Calculated results with some random noise added

Crystal, Symmetry, System, Theory, Remark, Result
GaAs (gallium arsenide), -, N_{As}-Sn_{Ga}, approximate DFT-HSE06, -, binding energy for N_{As}× + Sn_{Ga}• -> (N_{As}–Sn_{Ga})• (isolated defects minus complex) -0.22 eV
AlN (aluminum nitride), -, Ca_{Al}-Hf_{Al}, approximate DFT-HSE06, at or just beyond a band edge in HSE06, transition level ε(−/2−) measured from the VBM 5.93 eV
ordered crystalline GaInO4Zn, "P2/m, no. 10", "interstitial iron diffusion, +2 charge state, unpaired electrons: 4", approximate DFT-HSE06, -, Em along [0 1 0] 0.34 eV
baddeleyite (O2Zr), -, C_{O}-Mg_{Zr}, approximate DFT-HSE06, -, transition level ε(4+/2+) measured from the VBM 2.34 eV
β-Ga2O3, "C2/m, no. 12", S_{O}-Li_{i}, approximate DFT-HSE06, S_O–Li_i(+5) may not be converged, transition level ε(5+/3+) measured from the VBM 1.25 eV
low quartz (O2Si), -, P_{Si}-v_{O}, approximate DFT-HSE06, P_Si–v_O(-3) is lower with its parts further apart; P_Si–v_O(-3) may not be converged; at or just beyond a band edge in HSE06, transition level ε(−/3−) measured down from the CBM 0.12 eV
ordered Hf0.5Zr0.5O2, "Pc, no. 7", "v_{O} defect, an ordered alloy", approximate DFT-HSE06, -, transition level ε(2+/+) measured from the VBM 3.86 eV
molybdenite (MoS2), "P63/mmc, no. 194", C_{S}-v_{S}, approximate DFT-HSE06, -, binding energy for neutral defects (isolated defects minus complex) 1.49 eV